Estimates for ideal, clean interfaces

film of MgCu2-type NdPt2 (100) on cubic Li2Te (110) by estimated r2SCAN+rVV10 (remark: this method failed a lab check: work of separation) => work per unit area to separate the interface into two free surfaces 1.2 J/m²
film of cubic LaH2 (111) on hexagonal Sc2O2S (0001) by estimated r2SCAN+rVV10 (remark: this method failed a lab check: work of separation) => work per unit area to separate the interface into two free surfaces 0.9 J/m²
P63/mmc Mo2GaC(10-12) on Im-3m Na(110) by estimated r2SCAN+rVV10 => work per unit area to separate the interface into two free surfaces 1.34 J/m²
film of hexagonal Pt2B (10-10) on orthorhombic MoO3 (100) by estimated r2SCAN+rVV10 (remark: this method failed a lab check: work of separation) => work per unit area to separate the interface into two free surfaces 1.61 J/m²
film of orthorhombic Zr3AlN (001) on hcp Er (10-10) by estimated r2SCAN+rVV10 => work per unit area to separate the interface into two free surfaces 2.7 J/m²
film of cubic RbBr (110) on cubic BAs (110) by estimated r2SCAN+rVV10 => work per unit area to separate the interface into two free surfaces 0.45 J/m²
film of hexagonal PtSn (10-11) on TaN (10-10) (P-6m2) by estimated r2SCAN+rVV10 => work per unit area to separate the interface into two free surfaces 1.43 J/m²
P42/mnm RuIn3(001) on Fm-3m PbTe(100) by estimated r2SCAN+rVV10 => work per unit area to separate the interface into two free surfaces 0.91 J/m²